Surrogate-model predictions

Q: What does estimated HSE06 give for As on Si's site next to interstitial Be in 4H-SiC (P63mc)?
A: The pair binding energy ((As$_{\mathrm{Si}}$–Be$_{\mathrm{i}}$)$^{+}$ formed from As$_{\mathrm{Si}}^{+}$ + Be$_{\mathrm{i}}^{0}$, > 0 is attractive) is 0.23 eV.

Q: What does surrogate HSE06 give for Al-site Zn complexed with interstitial N (Zn$_{\mathrm{Al}}$–N$_{\mathrm{i}}$) in AlAs (aluminum arsenide) (remark: shallow levels aren't counted)?
A: The (0/−) defect level above the top of the valence band is 0.96 eV.

Q: What does ML-predicted HSE06 give for W migration by the interstitial mechanism in InP (F-43m) (zinc-blende, charge 0)?
A: The migration barrier is 1.21 eV.

Task: estimate the ML-r2SCAN result for Cu$_{\mathrm{i}}$ diffusion in α-quartz SiO$_2$ (+2 charge state).
Answer: migration barrier 0.13 eV

Task: estimate the surrogate HSE06 result for Hf-site Ti complexed with interstitial Be (Ti$_{\mathrm{Hf}}$–Be$_{\mathrm{i}}$) in baddeleyite-type HfO$_2$.
Answer: pair binding energy (neutral defects, > 0 is attractive) 1.53 eV

Q: What does ML-HSE06 give for Al-site Be complexed with Al-site P (Be$_{\mathrm{Al}}$–P$_{\mathrm{Al}}$) in corundum (Al$_2$O$_3$) (remark: shallow levels aren't counted)?
A: The (3−/5−) defect level below the bottom of the conduction band is 0.32 eV.

Task: estimate the ML-predicted HSE06 result for Se-site C complexed with W-site Ca (C$_{\mathrm{Se}}$–Ca$_{\mathrm{W}}$) in 2H-WSe$_2$.
Answer: pair binding energy ((C$_{\mathrm{Se}}$–Ca$_{\mathrm{W}}$)$^{-}$ formed from C$_{\mathrm{Se}}^{0}$ + Ca$_{\mathrm{W}}^{-}$, > 0 is attractive) 0.95 eV

Task: estimate the ML-HSE06 result for substitutional Cl complexed with interstitial F (Cl$_{\mathrm{C}}$–F$_{\mathrm{i}}$) in diamond (C).
Answer: pair binding energy (neutral defects, > 0 is attractive) 6.22 eV

Task: estimate the ML-estimated HSE06 result for Si-site Sn complexed with a vacant Si site (Sn$_{\mathrm{Si}}$–Va$_{\mathrm{Si}}$) in β-Si$_3$N$_4$ (P6$_3$/m).
Answer: pair binding energy ((Sn$_{\mathrm{Si}}$–Va$_{\mathrm{Si}}$)$^{3-}$ formed from Sn$_{\mathrm{Si}}^{0}$ + Va$_{\mathrm{Si}}^{3-}$, > 0 is attractive) 0.56 eV

Task: estimate the ML-predicted HSE06 result for B-site Mg complexed with interstitial Ni (Mg$_{\mathrm{B}}$–Ni$_{\mathrm{i}}$) in c-BN.
Answer: pair binding energy ((Mg$_{\mathrm{B}}$–Ni$_{\mathrm{i}}$)$^{0}$ formed from Mg$_{\mathrm{B}}^{-}$ + Ni$_{\mathrm{i}}^{+}$, > 0 is attractive) 1.56 eV

Q: What does ML-predicted HSE06 give for N-site O complexed with Ga-site Ti (O$_{\mathrm{N}}$–Ti$_{\mathrm{Ga}}$) in GaN (gallium nitride)?
A: The pair binding energy ((O$_{\mathrm{N}}$–Ti$_{\mathrm{Ga}}$)$^{+}$ formed from O$_{\mathrm{N}}^{+}$ + Ti$_{\mathrm{Ga}}^{0}$, > 0 is attractive) is 0.24 eV.

Q: What does ML-predicted HSE06 give for O-site F complexed with Si-site Na (F$_{\mathrm{O}}$–Na$_{\mathrm{Si}}$) in HfSiO$_4$ (I4$_1$/amd) (remark: shallow levels aren't counted)?
A: The (2+/+) defect level above the top of the valence band is 0.69 eV.

Q: What does ML-estimated HSE06 give for substitutional Ag complexed with substitutional In (Ag$_{\mathrm{Si}}$–In$_{\mathrm{Si}}$) in Si (remark: shallow levels aren't counted)?
A: The (0/−) defect level above the top of the valence band is 0.67 eV.

Q: What does surrogate HSE06 give for Zr-site Sc complexed with the O self-interstitial (Sc$_{\mathrm{Zr}}$–O$_{\mathrm{i}}$) in monoclinic ZrO$_2$ (P2$_1$/c) (remark: shallow levels aren't counted)?
A: The (+/0) defect level above the top of the valence band is 1.28 eV.

Task: estimate the ML-HSE06 result for Sn-site Y complexed with Sn-site Zr (Y$_{\mathrm{Sn}}$–Zr$_{\mathrm{Sn}}$) in rutile SnO$_2$ (P4$_2$/mnm).
Answer: pair binding energy ((Y$_{\mathrm{Sn}}$–Zr$_{\mathrm{Sn}}$)$^{-}$ formed from Y$_{\mathrm{Sn}}^{-}$ + Zr$_{\mathrm{Sn}}^{0}$, > 0 is attractive) 0.19 eV

Q: What does ML-HSE06 give for O-site S complexed with O-site Te (S$_{\mathrm{O}}$–Te$_{\mathrm{O}}$) in hexagonal GeO$_2$?
A: The pair binding energy (neutral defects, > 0 is attractive) is 0.44 eV.

Q: What does ML-estimated HSE06 give for O-site N complexed with O-site Te (N$_{\mathrm{O}}$–Te$_{\mathrm{O}}$) in ZnO (zinc oxide) (remark: shallow levels aren't counted)?
A: The (2+/+) defect level above the top of the valence band is 0.48 eV.

Q: What does ML-HSE06 give for O-site Te complexed with interstitial Be (Te$_{\mathrm{O}}$–Be$_{\mathrm{i}}$) in hexagonal La$_2$O$_3$?
A: The pair binding energy ((Te$_{\mathrm{O}}$–Be$_{\mathrm{i}}$)$^{8+}$ formed from Te$_{\mathrm{O}}^{6+}$ + Be$_{\mathrm{i}}^{2+}$, > 0 is attractive) is -1.28 eV.

Task: estimate the ML-HSE06 result for Y on Al's site next to interstitial H in rhombohedral LaAlO3 (R-3c).
Answer: pair binding energy ((Y$_{\mathrm{Al}}$–H$_{\mathrm{i}}$)$^{+}$ formed from Y$_{\mathrm{Al}}^{0}$ + H$_{\mathrm{i}}^{+}$, > 0 is attractive) 0.18 eV

Task: estimate the ML-estimated HSE06 result for W-site P complexed with interstitial Cu (P$_{\mathrm{W}}$–Cu$_{\mathrm{i}}$) in 2H-WS$_2$.
Answer: pair binding energy (neutral defects, > 0 is attractive) 2.01 eV

Q: What does ML-predicted HSE06 give for O-site C complexed with interstitial Be (C$_{\mathrm{O}}$–Be$_{\mathrm{i}}$) in ordered Hf$_{0.5}$Zr$_{0.5}$O$_2$ (Pc) (long-range-ordered alloy)?
A: The pair binding energy ((C$_{\mathrm{O}}$–Be$_{\mathrm{i}}$)$^{2-}$ formed from C$_{\mathrm{O}}^{2-}$ + Be$_{\mathrm{i}}^{0}$, > 0 is attractive) is 0.66 eV.

Q: What does surrogate HSE06 give for Ga on Sr's site next to Ta on Sr's site in tetragonal SrTiO3 (I4/mcm)?
A: The pair binding energy (Fermi level at the host's own trapped hole's level, > 0 is attractive) is 0.16 eV.

Task: estimate the ML-predicted HSE06 result for Ti-site Na complexed with Ti-site Sc (Na$_{\mathrm{Ti}}$–Sc$_{\mathrm{Ti}}$) in anatase TiO$_2$ (I4$_1$/amd) (remark: shallow levels aren't counted).
Answer: (−/2−) defect level above the top of the valence band 1.29 eV

Q: What does ML-estimated HSE06 give for a vacant O site complexed with interstitial C (Va$_{\mathrm{O}}$–C$_{\mathrm{i}}$) in bixbyite In$_2$O$_3$?
A: The pair binding energy (neutral defects, > 0 is attractive) is 1.68 eV.